Calculated results with some random noise added

Calculations on a Ba dopant on a Hf site adjacent to the O vacancy in monoclinic HfO2 (P2_1/c) with approximate HSE06 yield a binding energy Eb (positive means attraction) for (Ba_{Hf}–V_{O})^-3 from Ba_{Hf}^-2 + V_{O}^-1 of 0.97 eV.
With approximate HSE06, we obtain for a N dopant on an O site adjacent to the O vacancy in monoclinic HfZrO4 (Pc) (modeled as an ordered alloy) (remark: a level of N_O–v_O may be missing) a binding energy Eb (positive means attraction) for (N_{O}–V_{O})^-3 from N_{O}^-1 + V_{O}^-2 of 0.22 eV.